ML-r2SCAN meta-GGA predicts that a neutral O vacancy in SbPO5 (space group P212121) (O-rich) has a defect formation energy of 3.4 eV.
ML-r2SCAN meta-GGA gives a neutral O vacancy in BaCa2V2O8 (space group R-3m) (O-rich) a defect formation energy of 5.4 eV.
ML-r2SCAN meta-GGA predicts that the neutral point defect Vac_Y in orthorhombic YGe (space group Cmcm) (Y-rich) has a defect formation energy of 3.2 eV.
ML-r2SCAN meta-GGA gives a neutral Si vacancy in Ce2CdSi2 (space group P4/mbm) (Si-rich) a defect formation energy of 2.1 eV.
ML-r2SCAN+rVV10 predicts that a neutral Se vacancy in CdZn3Be4Se8 (space group Pm) (Se-rich) has a defect formation energy of 2.9 eV.
ML-r2SCAN meta-GGA gives the neutral point defect Vac_Al in monoclinic KCdAlP2 (space group P2/m) (Al-rich) a defect formation energy of 4.0 eV.
ML-r2SCAN+D4 gives the neutral point defect Vac_S in orthorhombic YZnInS3 (space group Cmcm) (S-rich) a defect formation energy of 3.2 eV.
ML-r2SCAN+rVV10 predicts that the neutral point defect Vac_S in triclinic Sb16Se21S3 (space group P-1) (S-rich) has a defect formation energy of 1.7 eV.
ML-r2SCAN meta-GGA predicts that the neutral point defect Va_Ni in monoclinic V3Ni4Pt2 (space group P21/m) (Ni-rich) has a defect formation energy of 1.7 eV.
ML-HSE06 hybrid DFT gives the neutral point defect Vac_O in orthorhombic GdScO3 (space group Cmcm) (O-rich) a defect formation energy of 6.4 eV.
ML-r2SCAN meta-GGA predicts that the neutral point defect Vac_O in tetragonal Rb2PO4 (space group I41/amd) (O-rich) has a defect formation energy of 0.2 eV.
ML-r2SCAN+rVV10 predicts that the neutral point defect Vac_O in monoclinic Be3O4 (space group P21/c) (O-rich) has a defect formation energy of 2.1 eV.
ML-r2SCAN+rVV10 gives the neutral point defect Vac_Te in orthorhombic KTb2Ag3Te5 (space group Cmcm) (Te-rich) a defect formation energy of 2.2 eV.
ML-DFT-LDA predicts that the neutral point defect Vac_Te in orthorhombic Te2S4 (space group Cmc21) (Te-rich) has a defect formation energy of 1.2 eV.
ML-r2SCAN meta-GGA gives the neutral point defect Vac_Pb in monoclinic Ca2Pd2Pb (space group C2/c) (Pb-rich) a defect formation energy of 2.0 eV.
ML-r2SCAN meta-GGA predicts that the neutral point defect Vac_Co in hexagonal Co3Ni2BeGe3 (space group P63/mcm) (Co-rich) has a defect formation energy of -0.1 eV.